A fitted model's guesses for real and hypothetical materials (not simulated directly).

crystal & symmetry & theory & interband imaginary permittivity ε″ at 5 eV \\
\hline
LaHgPb & P6$_3$/mmc & ML-r²SCAN & 6.60 \\
Al$_2$Cu$_2$Ni$_2$MnTi & P$\bar{4}$m2 & ML-r²SCAN & 8.7 \\
Ca$_6$Y$_6$InAg$_6$ & Im$\bar{3}$ & ML-r²SCAN & 3.94 \\
Sc$_6$Au$_5$ & Ibam & ML-r²SCAN & 7.32 \\